At the ML-r2SCAN meta-GGA level, Ta₅₈B₃₄Cr₈ glass (remark: a learned potential made the glass; the modulus is about 15% above a fully relaxed glass's) shows a tensile modulus of 240 GPa.
At the ML-r2SCAN meta-GGA level, amorphous Co56Ni26Ta18 (remark: a learned potential made the glass; the modulus is about 15% above a fully relaxed glass's) shows a tensile modulus of 161 GPa.
According to ML-r2SCAN+rVV10, S₂₈Ge₁₅Se₅₇ glass (remark: a learned potential made the glass) has a tensile modulus of 11.5 GPa.
According to ML-r2SCAN meta-GGA, amorphous Co87B10C3 (remark: a learned potential made the glass; the modulus is about 15% above a fully relaxed glass's) has a tensile modulus of 163 GPa.